Learned estimates of DFT results (not calculations)

[ML-r2SCAN+U shifted to the HSE06 gap] Np₂FeSbO₉ in C2/c, #15: photon energy at which the direct absorption coefficient reaches 10 μm⁻¹ = 3.08 eV
[ML-r2SCAN+rVV10 shifted to the HSE06 gap] C₆H₁₆F₆N₂OTi in P-1, #2: photon energy at which the direct absorption coefficient reaches 10 μm⁻¹ = 6.24 eV
[ML-r2SCAN+rVV10 shifted to the HSE06 gap] Na₃La₂PuSe₆ in C2/m, #12: photon energy at which the direct absorption coefficient reaches 10 μm⁻¹ = 4.01 eV
[ML-r2SCAN+rVV10 shifted to the HSE06 gap] K2GaSb2 in Cmcm: photon energy at which the direct absorption coefficient reaches 10 μm⁻¹ = 1.48 eV
[ML-r2SCAN shifted to the HSE06 gap + spin-orbit coupling] Rb₅TlI₆ in C2/m, #12: photon energy at which the direct absorption coefficient reaches 10 μm⁻¹ = 4.43 eV
[ML-r2SCAN+U shifted to the HSE06 gap] Hf₃Mn₃Cr₄In₂O₁₈ in R3, #146: photon energy at which the direct absorption coefficient reaches 10 μm⁻¹ = 3.99 eV
[ML-r2SCAN shifted to the HSE06 gap] AgLiSnO₃ in C2/m, #12: photon energy at which the direct absorption coefficient reaches 10 μm⁻¹ = 4.42 eV
[ML-r2SCAN shifted to the HSE06 gap + spin-orbit coupling] Bi₂Br₃Cl₃ in P-3, #147: photon energy at which the direct absorption coefficient reaches 10 μm⁻¹ = 3.06 eV
[ML-r2SCAN+U shifted to the HSE06 gap] HgGa₃O(PO₄)₃ in P2₁/m, #11: photon energy at which the direct absorption coefficient reaches 10 μm⁻¹ = 5.91 eV
[ML-r2SCAN shifted to the HSE06 gap] CaBiGaO4 in Cmcm: photon energy at which the direct absorption coefficient reaches 10 μm⁻¹ = 3.91 eV
[ML-r2SCAN shifted to the HSE06 gap + spin-orbit coupling] AgAsZrTe3 in P21/m: photon energy at which the direct absorption coefficient reaches 10 μm⁻¹ = 1.02 eV
[ML-r2SCAN shifted to the HSE06 gap] Li₃CeBi₂ in P-3m1, #164: photon energy at which the direct absorption coefficient reaches 10 μm⁻¹ = 1.33 eV